Estimates, from a fitted model

Columns: ML-estimated electron affinity EA [eV]; ML-estimated thermal conductivity [W/(m K)]; ML-estimated formation enthalpy [eV/atom]; ML-estimated energy gap [eV]
dysprosium(III) selenide (Dy$_2$Se$_3$) | 4.2 1.5 -2.1 1.82
In$_4$GeSb$_2$O | 4.2 2.0 -0.39 0.30
VOSe | 4.7 2.8 -1.6 0.45
K2RbCr2Sb3 | 2.5 1.6 -0.35 0.42
CsN | 1.1 1.2 -0.19 1.42
K$_{0.92}$Tl$_{0.08}$Br | 0.8 1.4 -1.9 5.82
Ti$_2$Ca$_3$F$_{14}$ | 4.2 3.4 -3.9 5.89
N$_{0.92}$O$_{0.08}$ | 3.4 1.7 0.54 4.90
SrBe$_{0.04}$Te$_{0.96}$ | 2.4 3.9 -1.9 3.58
cubic Kr$_{0.9}$La$_{0.1}$ (Fm-3m, No. 225) | 1.0 5.6 -0.76 8.56
Li$_{0.6}$Zn$_{0.4}$C$_{1.5}$Ga$_{0.5}$N$_3$ | 2.1 3.2 -0.28 4.39
Zr$_{0.81}$Te$_{0.06}$Se$_{1.94}$ | 4.8 2.7 -1.4 0.84
OSe | 4.1 3.7 -0.55 3.07
Ca3V2Al2O11 | 3.7 4.6 -3.2 3.01
SnH5CN2F3 | 2.6 1.1 -0.9 4.46
Cd$_{2.88}$Be$_{0.12}$P$_2$ | 4.0 2.2 -0.22 0.81
FeH4C3SBrN3 (P21/c) | 3.6 1.9 -0.07 2.87
Cr$_{0.15}$Ga$_{0.85}$F$_3$ | 5.5 4.0 -3.0 4.84